These calculated values have been blurred a little, so none is exact

Calculations on Si substituting for Hf paired with Mg at a site normally held by Hf at nearest-neighbour distance in m-HfO2 with approximate HSE06 (remark: the host may rearrange around Mg_Hf–Si_Hf(+1); a lower state of Mg_Hf–Si_Hf(+1) may be missing) yield a binding energy (positive if they attract) (Mg_Hf(0) + Si_Hf(+1) → Mg_Hf–Si_Hf(+1)) of 1.04 eV.